Values estimated by a neural network for real and hypothetical materials (not first-principles results)

| formula | symmetry | case | method | remark | result |
|---|---|---|---|---|---|
| triclinic Rh2NiF12 | P-1 | - | ML-HSE | - | predicted band gap 1.75 eV |
| orthorhombic ScCa2Na5O8(100) surface | Fdd2 | from the bulk band edges | ML-HSE | - | ionization potential 4.75 eV |
| orthorhombic Co2V2TaSbO12 | Pna2_1 | - | ML-r²SCAN+U | - | shear modulus 66 GPa |
| a-Lu0.85Al0.15OxNy (N/(N+O) = 0.42) | - | - | ML-r²SCAN+rVV10 | a learned potential made the glass | density 8.87 g/cm³ |
| Ti2Pd3/GaN(000-1) metal-semiconductor junction | - | - | ML-r²SCAN with HSE06 band edges | this method failed a lab check | electron barrier 0.85 eV |
| interface of β-Al1.25In0.25Ga0.5O3 with β-In0.5Al1.5O3 (substrate: β-Ga2O3(−201)) | - | - | an ML model of a dielectric-dependent hybrid+SOC | this method failed a lab check | electron barrier from the first layer into the second 0.24 eV |
| amorphous Ti57Zr23Si20 oxynitride with 44% N | - | - | ML-r²SCAN with HSE06's shift | a learned potential made the glass; this method failed a lab check | predicted Tauc gap 3.14 eV |
| orthorhombic FeYb2S4 | Amm2 | - | ML-r²SCAN | - | plasma frequency 0.83 eV |
| monoclinic As16Se17 | P2 | - | ML-HSE06+D3 | - | predicted band gap 1.78 eV |
| orthorhombic Y3TaO7(110)/tetragonal Ca2ZnN2(001) interface | - | - | ML-r²SCAN+rVV10 | this method failed a lab check | work of separation 1.35 J/m² |
| cubic ordered Ti0.75Zr0.25N | Pm-3m | neutral N vacancy, N-rich | ML-r²SCAN | - | formation energy 2.95 eV |
| ZrGa2 | P6222 | (10-11) surface | ML-r²SCAN | - | surface energy 1.48 J/m2 |
| HfYTe2 | Fm-3m | (100) surface | ML-r²SCAN+rVV10 | - | surface energy 0.44 J/m2 |
| monoclinic Cr3SeS2BrCl2 | P2_1 | - | ML-HSE | - | predicted band gap 1.78 eV |
| BaFeF4 | Cmc21 | - | ML-PBEsol+U | - | electronic permittivity 2.60 |
| La dissolved in Pt at 800 K | - | - | ML-r²SCAN | - | free energy of segregation to grain boundaries -1.36 eV |
| cubic Pd6BiO8 | Fm-3m | - | ML-r²SCAN | - | formation energy -0.68 eV/atom |
| monolayer HfSe2 on WSi2(110) | - | - | ML-r²SCAN+rVV10 | - | unrelaxed work of separation 0.77 J/m² |
| monoclinic MoDyO4Cl | C2/m | Cl vacancy hopping, ion charge: -1, path: the easiest | ML-HSE06 on a learned potential's paths | - | migration barrier 1.08 eV |
| monoclinic Mg4HfGe2O10 | Cc | - | ML-r²SCAN+U | - | shear modulus 82 GPa |
| Pm-3m LaZn(110) on P-3m1 Ag2BaS2(0001) | - | - | ML-r²SCAN+rVV10 with HSE06 band edges | this method failed a lab check | electron barrier 0.01 eV |
| Cu3Au(111) on BaO(001) (rock salt structure) | - | - | ML-r²SCAN+rVV10 with HSE06 band edges | - | electron barrier 1.80 eV |
| cubic LiCl(100)/hexagonal WSe2(0001) junction | - | - | ML-r²SCAN+rVV10 with HSE06 band edges | - | valence offset (film less substrate) -2.81 eV |
| monoclinic V4AgLaO12 | P2_1/c | - | ML-r²SCAN | without LO-TO splitting | highest zone-center phonon 996 cm-1 |
| interface of LaY0.75Al0.25O3 with PbSn0.25Hf0.75O3 (substrate: BiInO3(001)) | - | - | an ML model of a dielectric-dependent hybrid+SOC | this method failed a lab check | electron barrier from the first layer into the second -2.61 eV |
| monolayer arsenene on AuIn2(111) | - | - | ML-r²SCAN+rVV10 | - | unrelaxed work of separation 0.49 J/m² |
| monoclinic SnLiF5 | C2/c | - | ML-r²SCAN+U | - | predicted band gap 5.62 eV |
| monoclinic Cd3Ca3Si2O10 | P2/m | - | ML-r²SCAN+rVV10 | - | formation energy -2.64 eV/atom |
| cubic KMgF3(100)/tetragonal Si3Ge(110) [diamond structure (100)] junction | - | - | ML-r²SCAN+rVV10 with HSE06 band edges | - | valence offset (film less substrate) -5.65 eV |
| interface of GaAs with In0.75Ga0.25As0.0625P0.9375 (substrate: GaAs(001)) | - | - | ML-HSE06+SOC | this method failed a lab check | electron barrier from the first layer into the second -0.08 eV |
| orthorhombic ZnSF2 | Pmma | - | ML-r²SCAN | - | predicted band gap 1.34 eV |
| a-Si0.65B0.27Ti0.08O1.865 | - | - | ML-r²SCAN+rVV10 | a learned potential made the glass | formation energy -2.89 eV/atom |